Does anyone have the ML-estimated elastic constant C11 of Ce2Zr2O7 handy?
It's 272 gigapascals.